Estimates, from a fitted model

For each compound: ML-estimated enthalpy of formation ΔH_f [eV/atom]; ML-estimated Debye characteristic temperature [K]; ML-estimated hardness [HV]; ML-estimated Young's modulus [GPa]; ML-estimated shear modulus μ [gigapascals]
Al5LiS8, -1.4 430 405 90 35
AuHg, -0.06 110 59 40 14
CoMn7, -0.07 430 542 190 75
AgNdF4, -3.2 280 203 71 27
MgH4F2Se2, -1.2 240 131 25 10
hexagonal YAgF4 (P-6, hexagonal), -3.3 320 211 79 30
Mg2Li, -0.06 400 66 37 16
AsCl5, -0.59 150 65 12 4.4
NaLaO2, -3.0 380 430 110 43
Ti1.43Ir2.57, -0.71 350 842 330 130
Ge2V2O, -1.0 390 631 140 57
cubic Al3Y4 (I-43d, cubic), -0.47 310 414 90 35
Fe3N2, -0.16 520 935 240 90
orthorhombic Mg2TeI2 (Fddd, orthorhombic), -1.2 170 108 30 12
Sc2Se3, -1.9 300 353 80 34
Mn2SrO4, -2.4 480 825 170 71